Estimated by a model fitted to DFT

Fm-3m Rh(111) on Fm-3m Cu(100)
functional: ML-r2SCAN+rVV10
W_sep: 3.99 J/m²

Cr(111) [Im-3m] with an Au(110) [Fm-3m] overlayer
functional: ML-r2SCAN+rVV10
W_sep: 3.64 J/m²

MgSiAs2(110) [I-42d] with a KNdTe2(10-14) [R-3m] overlayer
functional: ML-r2SCAN+rVV10
W_sep: 0.47 J/m²

Pd2B(110) [Pnnm] with a ZrIr3(110) [Pm-3m] overlayer
functional: ML-r2SCAN+rVV10
W_sep: 3.57 J/m²

Co2AlSi2(0001) [P-3m1] with a Ti5Si4(001) [P41212] overlayer
functional: ML-r2SCAN+rVV10
W_sep: 3.36 J/m²

interface between Ag(001) and Li2O(111)
functional: ML-r2SCAN+rVV10
remark: this method failed a lab check: a work of adhesion's change between two substrates
W_sep: 0.67 J/m²

Cu(111) [Fm-3m] with a Ni2In3(01-11) [P-3m1] overlayer
functional: ML-r2SCAN+rVV10
W_sep: 2.39 J/m²

NbN(100) [Fm-3m] with a TiAlN2(001) [P4/mmm] [rock salt (100)] overlayer
functional: ML-r2SCAN+rVV10
W_sep: 1.58 J/m²